Approximate values from a learned model for known or invented materials:

Q: What does ML-HSE06 hybrid DFT give for ghiaraite (CaCl$_{2}$·4H$_{2}$O)?
A: The ε$_{inf}$ is 2.39.

Task: estimate the ML-r2SCAN and r2SCAN+rVV10 result for Sb2TeSe2 in I41md.
Answer: ε$_{inf}$ 29.6

Task: estimate the ML-HSE06 hybrid DFT result for NbKO$_{4}$ in #14.
Answer: ε$_{inf}$ 2.89

Task: estimate the ML-r2SCANh result for ScGe3N5 in P21/m.
Answer: ε$_{inf}$ 5.25